Properties predicted by machine learning for possibly hypothetical materials (not calculations)

Q: What does ML-r2SCAN+rVV10 give for a-Si0.96Ca0.04O0.468N0.995 (remark: a learned potential made the glass)?
A: The density is 2.87 g/cm³.